Q: What does ML-r2SCAN give for a neutral Ta-site vacancy in tantalum diarsenide (TaAs₂) [C2/m] (Ta-rich limit)?
A: The E_form is 4.71 eV.

Task: estimate the ML-r2SCAN result for a neutral O-site vacancy in SrDy₇Lu₂Bi₁₄I₇O₃₂ [P-1] (O-rich limit).
Answer: E_form 3.70 eV

Q: What does ML-r2SCAN give for a neutral O vacancy in Si5Sb2O13 [Pc] (O-rich)?
A: The E_form is 4.74 eV.

Q: What does ML-r2SCAN give for a neutral Co vacancy in Zr8Co2Ni [C2/m] (Co-rich)?
A: The E_form is 1.55 eV.

Task: estimate the ML-r2SCAN result for a neutral O vacancy in GdPa2O6 [Immm] (O-rich).
Answer: E_form 6.33 eV

Q: What does ML-r2SCAN give for a neutral N vacancy in Ti6SnSbN2 [P-6m2] (N-rich)?
A: The E_form is 3.97 eV.

Task: estimate the ML-r2SCAN result for a neutral W-site vacancy in tungsten telluride (W₃Te₄) [R-3] (W-rich limit).
Answer: E_form 1.98 eV

Task: estimate the ML-r2SCAN result for a neutral Ti vacancy in Ti4CuAg [P4/mmm] (Ti-rich).
Answer: E_form 2.37 eV